Surrogate-model predictions

| Crystal | Space group | Case | Method | Remark | Result |
|---|---|---|---|---|---|
| zinc-blende GaP | - | nearest-neighbor pair of tungsten on the gallium site and a Cd_Ga substitution | ML-predicted HSE06 | shallow levels aren't counted | location of ε(+1/0) above the valence band edge 0.88 eV |
| Hf0.5Zr0.5O2 in hafnia's polar orthorhombic form, with Hf and Zr in alternate (001) planes | - | complex of P substituting for Zr and a N atom at an interstitial site | ML-predicted HSE06 | shallow levels aren't counted | E(0/-1) − E_VBM 4.86 eV |
| bixbyite In2O3 | - | Sc_In-O_i pair | ML-predicted HSE06 | shallow levels aren't counted | transition level above valence band (0/-2) 2.59 eV |
| beta-Ga2O3 | C2/m | single Ga interstitial and Ti occupying one Ga site on neighbouring sites | surrogate HSE06 | shallow levels aren't counted | ε(+3/+1) − E_V 3.63 eV |
| rock-salt MgO | - | interstitial Co next to interstitial F | surrogate HSE06 | shallow levels aren't counted | -1/-2 thermodynamic level (from VBM) 6.38 eV |
| wurtzite GaN | - | substitutional hafnium on the gallium sublattice paired with an extra, interstitial manganese atom | ML-predicted HSE06 | shallow levels aren't counted | (+1/0) level measured from the valence band maximum 3.13 eV |
| polar orthorhombic HfO2 | - | O interstitial and one Fe atom in place of a host Hf atom side by side | ML-predicted HSE06 | shallow levels aren't counted | transition level above valence band (-1/-3) 2.53 eV |
| rutile GeO2 | - | substitutional Ga on the Ge sublattice next to a Zn_Ge substitution | surrogate HSE06 | shallow levels aren't counted | -1/-2 level relative to the VBM 1.3 eV |
| fluorite CeO2 | - | nearest-neighbor pair of Re on the Ce site and Be at a Ce site | surrogate HSE06 | shallow levels aren't counted | (-2/-3) level measured from the valence band maximum 3.41 eV |
| β-Si3N4 | - | N on Si's site next to interstitial H | surrogate HSE06 | shallow levels aren't counted | location of ε(0/-1) above the valence band edge 2.81 eV |
| alpha-quartz SiO2 | P3221 | B_Si-Lu_Si complex | ML-estimated HSE06 | shallow levels aren't counted | ε(+1/0) − E_V 0.74 eV |
| monoclinic ZrO2 | P21/c | Ca_Zr substitutional defect as a nearest neighbour of a single Na interstitial | estimated HSE06 | shallow levels aren't counted | +1/-1 level relative to the VBM 1.08 eV |
| theta-Al2O3 | - | C_Al substitution next to interstitial copper | surrogate HSE06 | shallow levels aren't counted | ε(-1/-2) referenced to the valence band edge 5.84 eV |
| 4H-SiC | P63mc | 1NN complex of the Fe_i defect with the Mg_Si substitutional defect | ML-estimated HSE06 | shallow levels aren't counted | ε(0/-1) referenced to the valence band edge 1.55 eV |
| diamond (C) | - | extra Cr atom between lattice sites paired with Mg occupying one C site at nearest-neighbour distance | estimated HSE06 | shallow levels aren't counted | ε(0/-1) − E_V 4.08 eV |
| anatase TiO2 | I41/amd | nearest-neighbor pair of Zr at a Ti site and a Te_O substitution | ML-predicted HSE06 | shallow levels aren't counted | thermodynamic charge transition level (+4/+2) from the valence band 1.66 eV |
| wurtzite AlN | - | S at a N site next to an extra, interstitial Be atom | estimated HSE06 | shallow levels aren't counted | thermodynamic +1/0 level above the valence band 5.19 eV |